Neither calculated nor measured, every value below is a machine-learned model's estimate of what the named method would find. Some random noise has been added.

The binding energy (energy cost of separating the pair) for neutral pair from neutral constituents that surrogate HSE assigns to the complex formed by a Mn substitutional and a Ga substitutional in diamond-cubic germanium is 0.2 eV.
[surrogate HSE] The E_b (> 0 is attractive) for neutral defects for the chromium–niobium complex (Cr_Mg–Nb_i) in MgO (Fm-3m) is about 5.04 eV.
For a system consisting of the Sb_{N}–H_{i} pair in GaN, the surrogate HSE pair binding energy for neutral pair from neutral constituents (energy cost of separating the pair) is 0.2 eV.
The surrogate r²SCAN result for the work of separation (relaxed, with the impurity staying on whichever surface gives the lower energy) of Al-terminated AlB$_2$(0001) (aluminium diboride structure) coated with Tl(0001), with carbon at a coverage of 1.14 ML at the boundary (remark: not checked against measurements) is about 0.64 J/m^2.
Evaluating the binding energy Eb (positive means attraction) for neutral pair from neutral constituents for the complex formed by a H atom occupying an As lattice site and a H atom occupying an As lattice site in AlAs with surrogate HSE gives 0.96 eV.
Applied to a single zinc interstitial sitting between the YSi film and the Ge(110) surface (remark: an idealized interface), surrogate r²SCAN gives the segregation energy per atom (most stable interface position minus a position inside the semiconductor) as about -2.0 eV.
Using surrogate HSE, we find that the binding energy (positive if they attract) (between neutral defects) for a complex of Na on a lattice site and Br on a lattice site in diamond cubic Si (#227) is 3.39 eV.
The short answer is that the surrogate r²SCAN segregation energy (energy change on moving the dopant from inside the semiconductor to its most stable interface site) for the a-HfO$_2$/Si$_3$Ge(001) interface with the C_i defect (remark: an idealized interface; a learned potential made the glass) is -0.68 eV.
Within surrogate r²SCAN, the best-site segregation energy for ruthenium at an interstitial site at the buried interface of Hf$_5$Si$_3$ (Mn5Si3 type)-covered Si(111) (remark: an idealized interface) comes to about -2.9 eV.
With exchange and correlation described by surrogate HSE, the pairing energy (isolated neutral defects minus neutral pair, positive if bound) for single-layer MoSe$_2$ with a single Mo vacancy sitting right next to fluorine on the Se sublattice is about 2.50 eV.
Within the surrogate r²SCAN approximation, the segregation energy for carbon on a host lattice site at the interface of Si(110) with an overlayer of Mo$_2$C (remark: an idealized interface) takes the value -1.4 eV.
The predicted total cluster binding energy for a complex of one vacancy and one B and three Ga on adjoining lattice sites in diamond-cubic germanium (#227) (remark: all defects neutral), using surrogate HSE, is about 1.6 eV.
When platinum in an interstitial position neighboring a magnesium dopant on an yttrium site in cubic yttrium oxide is treated with surrogate HSE, the binding energy of the complex (neutral defects, energy cost of separating the pair) is 4.9 eV.
Checked the surrogate r²SCAN interface segregation energy (referenced to the dopant inside the semiconductor, negative if the best interface site attracts it) for the IrSi/SiGe(001) interface with an extra hydrogen atom between lattice sites (remark: an idealized interface) and got about -0.73 eV.
Q: What is the surrogate HSE binding energy (positive if they attract) (between neutral defects) for hydrogen at an interstitial site adjacent to a substitutional copper impurity at the germanium site in zincblende Si0.5Ge0.5 (compositionally ordered alloy)? A: 1.5 eV.
Density functional theory with surrogate r²SCAN puts the work of separation for an overlayer of Ca(111) on Sc$_2$O$_3$(110) (bixbyite structure) with a sheet density of 1.3e15 chlorine atoms per cm² at the buried interface (remark: not checked against measurements) at 1.11 J/m^2.
Applied to an interface between HfGe and Ge(110) containing the Zr_i defect (remark: an idealized interface), surrogate r²SCAN gives the interfacial segregation energy as about -2.6 eV.
